Estimates, from a fitted model

# ML-estimated fundamental gap [eV]; ML-estimated melting temperature T_m [kelvin]; ML-estimated enthalpy of formation ΔH_f [eV/atom]; ML-estimated characteristic Debye temperature [kelvins]
SnH5CI1.57Br1.43N2, 1.88 518 -0.33 150
Li2ZnSn2S6, 2.91 1046 -0.88 270
KCeCuO3, 1.51 1716 -2.38 360
Sr2GeH8S8, 3.45 750 -0.76 280
AgSnRhS4, 1.14 1224 -0.50 250
TbAsSe4 (I41/acd, tetragonal), 1.43 1105 -0.91 210
Cr0.1675S0.5025O2, 2.64 429 -1.32 270
CsCa0.98Tm0.02Cl0.47Br2.53, 6.73 1080 -2.39 160
CsBaBr3, 6.43 1038 -2.42 140
Ba2Mg2P2O, 1.49 1640 -1.63 320
CsTaSe2O7, 4.50 1171 -1.84 250
Cs3La0.96Ce0.04P2S8 (P21/m, monoclinic), 3.49 1134 -1.35 170
Mn(BrO3)2, 2.60 539 -0.43 250
Ge2Na2O6Zn, 4.35 1226 -1.99 380
FeBr0.3Cl2.7, 2.18 606 -1.02 200
NaNb3(BiO3)4, 3.05 1387 -2.09 320
Cl7Cs3Hg2, 3.74 610 -1.57 110
GeH6C2S, 4.96 298 -0.10 220
CeB5ClO11 (P21/c, monoclinic), 3.54 1022 -2.55 440
Ga2HgTe4, 1.30 998 -0.38 180
Cu8SnS6, 1.24 1231 -0.31 270
Cd9As2P4, 0.34 1060 -0.20 210
Cu3PTe0.3S2.7Se, 1.83 1025 -0.31 300
RbEr2AgSe4, 1.85 1497 -1.65 200
Nd2B3Ag3O9, 3.07 1316 -2.36 320
ZnSc2S2.91Se1.09, 1.86 1686 -1.78 330
InBi3SbClO7, 2.61 1178 -1.41 240
Os2SeO7, 1.24 1119 -0.99 330
Na4CdGe2S6, 2.91 981 -1.01 260
Cu2MnO2, 2.10 1427 -1.15 310
K0.95Cs0.05TaWO6, 3.60 1632 -2.60 350
Lu(AlS2)3, 3.26 1487 -1.58 330